Estimated by a model fitted to DFT

ML-HSE06 predicts that substitutional S on the O site next to the N interstitial in c-In2O3 (remark: shallow levels aren't counted) has a E(+1/-1) − E_VBM of 2.24 eV. ML-predicted HSE06 gives iron at an indium site next to substitutional selenium on the phosphorus sublattice in zinc-blende InP (remark: shallow levels aren't counted) a transition level above valence band (+1/0) of 0.24 eV. ML-predicted HSE06 predicts that interstitial H and a single C interstitial side by side in α-Al2O3 (remark: shallow levels aren't counted) has a ε(-1/-3) referenced to the valence band edge of 7.11 eV. estimated HSE06 gives Ag at a site normally held by Si as a nearest neighbour of the Li_i defect in silicon (remark: shallow levels aren't counted) a +1/0 ionization level above the VBM of 0.36 eV. ML-HSE06 gives a single Sn atom replacing Al in the first coordination shell of Nb occupying one La site in rhombohedral LaAlO3 (R-3c) (remark: shallow levels aren't counted) a thermodynamic +2/+1 level above the valence band of 3.78 eV. ML-predicted HSE06 gives the N_O-Re_In complex in InGaZnO4 (P2/m) (an ordered alloy) (remark: shallow levels aren't counted) a location of ε(+3/+2) above the valence band edge of 1.68 eV. ML-predicted HSE06 gives the Ga_C substitutional defect immediately neighbouring the Ge_C substitutional defect in C (Fd-3m) (remark: shallow levels aren't counted) a position of the 0/-1 level above the VBM of 2.81 eV. estimated HSE06 predicts that the Sc_Ti-V_Ti complex in anatase TiO2 (remark: shallow levels aren't counted) has a E(-1/-5) − E_VBM of 1.97 eV.